Values estimated by a neural network for materials that may not exist (not calculations):

Compound; Space group; Functional; Electron effective mass [m_e]
Ca2FeAs2; P4_2/nmc; ML-r2SCAN; 1.5
As2TeSe6; P2_12_12; ML-r2SCAN+rVV10; 0.8
MnSc2S4; Fd-3m; ML-r2SCAN; 0.6
C2H18CdN2O12Se2; C2/c; ML-r2SCAN+rVV10; 0.8
C13H10Br2N2PdS; P-1; ML-r2SCAN+rVV10; 7
Cu16WMo7O32; I222; ML-r2SCAN; 4
CoO2; C2/m; ML-r2SCAN+U+rVV10; 3
Y4VAgRuO12; R3; ML-r2SCAN; 6
LaCeAl2O6; Cmc2_1; ML-r2SCAN; 7
Li4Fe5Ti2O12; P2_1; ML-r2SCAN; 14
SBr4; Ama2; ML-r2SCAN+rVV10; 1.5
C24H26N2O14V2; P-1; ML-r2SCAN+rVV10; 10
Cd(HF)(PF6)2; P2_1/c; ML-r2SCAN; 0.8
Mg2SeS; R3m; ML-r2SCAN+rVV10; 0.26
C7H5MgN6S; P2_1/c; ML-r2SCAN+rVV10; 7
RbCe2CuBr4F4; P4/mmm; ML-r2SCAN+U; 23
Al2WN4; P4_122; ML-r2SCAN; 0.5
Bi4CoS7; C2/m; ML-r2SCAN, without spin-orbit coupling, over all directions; 4
Li2CaSe2; P-3m1; ML-r2SCAN; 0.5
Ba6Mn7Fe7O20; R-3m; ML-r2SCAN+U; 1.4
BaNaScSe3; Cmcm; ML-r2SCAN; 0.7
Nd2SiO4Se; Pbcm; ML-r2SCAN; 1.5
Ca2PuSbO6; Imm2; ML-r2SCAN; 2.1
NiIrF6; P-31c; ML-r2SCAN+U; 18